Surrogate-model predictions

Within ML-estimated HSE06, the nearest-neighbour pair of Be substituting for Hf and C on the O sublattice in monoclinic HfO2 is found to have a binding energy of the complex formed via Be_Hf(-2) + C_O(+6) → Be_Hf–C_O(+4) of 5.16 eV.